Within ML-DFT (r2SCAN), SrLa2Zr6Zn11Mo (space group P6/mmm) is found to have a plasma frequency of 2.41 eV.
the barium vanadium indium germanide Ba$_2$V$_4$In$_3$Ge (space group P$\bar{3}$m1, No. 164) was studied in ML-DFT (r2SCAN), where its plasma frequency equals 1.73 eV.
Within ML-DFT (r2SCAN), intermetallic Sr$_3$Pd$_8$Cu (space group R3m, No. 160) is found to have a plasma frequency of 3.01 eV.
intermetallic Fe$_2$Ni$_3$Pt$_3$ (space group Pmm2, No. 25) was studied in ML-DFT (r2SCAN), where its plasma frequency equals 5.19 eV.
the calcium lanthanum rhodium telluride CaLaRh$_2$Te$_2$ (space group Imm2, No. 44) was studied in ML-DFT (r2SCAN), where its plasma frequency equals 2.79 eV.
Within ML-DFT (r2SCAN), intermetallic Zr$_4$Au$_3$Al (space group Pmm2, No. 25) is found to have a plasma frequency of 3.16 eV.
Within ML-r²SCAN+rVV10, monoclinic Nb₂AuGaAs (space group P2₁/m, #11) is found to have a plasma frequency of 2.83 eV.
Within ML-DFT (r2SCAN), Y$_4$Hf$_3$GeP$_3$Pd (space group Pmm2, No. 25) is found to have a plasma frequency of 2.64 eV.
Within ML-DFT (r2SCAN), the calcium lanthanum zinc germanide CaLaZn$_2$Ge$_4$ (space group Amm2, No. 38) is found to have a plasma frequency of 4.23 eV.
Within ML-DFT (r2SCAN), the bismuth zinc oxide Bi$_2$ZnO$_6$ (space group P4$_2$/mnm, No. 136) is found to have a plasma frequency of 0.68 eV.
intermetallic YMg$_6$Al$_6$Ni$_7$ (space group Imm2, No. 44) was studied in ML-DFT (r2SCAN), where its plasma frequency equals 3.50 eV.
Y3Au5W6 (space group Pmmn) was studied in ML-DFT (r2SCAN), where its plasma frequency equals 2.82 eV.
Within ML-DFT (r2SCAN), intermetallic ScLu$_4$Pd$_{15}$ (space group P4/mmm, No. 123) is found to have a plasma frequency of 4.24 eV.
intermetallic Ir$_2$PdZn$_6$ (space group P$\bar{3}$1m, No. 162) was studied in ML-DFT (r2SCAN), where its plasma frequency equals 5.22 eV.
Within ML-DFT (r2SCAN), intermetallic Ti$_2$MnAl$_3$ (space group P6$_3$/mmc, No. 194) is found to have a plasma frequency of 1.94 eV.
the niobium aluminum nickel sulfide Nb$_4$Al$_{15}$Ni$_9$S$_5$ (space group Pm, No. 6) was studied in ML-r²SCAN+rVV10, where its plasma frequency equals 2.41 eV.